ML-r2SCAN meta-GGA gives the Ni-Cu-Ga compound Ni5CuGa4 [P4/mmm] a formation energy of -0.3 eV per atom.